Output of a DFT surrogate for known or invented materials:

| Formula | Space group | Case | Method | Remark | Result |
|---|---|---|---|---|---|
| Ga3Ni2Cu3 | P42/mnm, tetragonal | - | ML-DFT-r2SCAN | - | rigidity modulus 53 GPa |
| MnZn21Cr7In3C4N28 | Cmcm, orthorhombic | - | an ML model of an optimally tuned hybrid with spin-orbit coupling | - | estimated energy gap 1.28 eV |
| Sn3Te4 (221) | Pm-3m, cubic | - | ML-DFT-r2SCAN | - | specific surface energy 0.19 J/m^2 |
| KN3 (001) on top of orthorhombic perovskite BaTiO3 (010), coincidence cell 2 | - | - | ML-r2SCAN+rVV10 with HSE06 band edges | - | valence band discontinuity ΔE_v (positive if higher in the film) 0.67 eV |
| Hg0.625Zn0.375S0.8125Te0.1875/Cd0.1875Zn0.8125Se heterostructure on Ge(110) | - | - | ML-HSE06 with spin–orbit coupling | this method failed a lab check | valence band discontinuity ΔE_v (positive if higher in the first layer) 0.32 eV |
| Cmc21 Ge2ON2(110) on P3221 SiO2(01-11) | - | - | ML-r2SCAN+rVV10 with HSE06 band edges | - | valence band discontinuity ΔE_v (positive if higher in the film) 0.98 eV |
| Pd2Si (10−11) covered by In (101) | - | - | ML-r2SCAN+rVV10 | this method failed a lab check | interfacial work of separation 1.91 J/m^2 |
| Gd2CrSiO8 | I-4 | Cr migration by the vacancy mechanism, charge: 2, path: the easiest | ML-r2SCAN on a learned potential's paths | - | activation energy for migration 2.43 eV |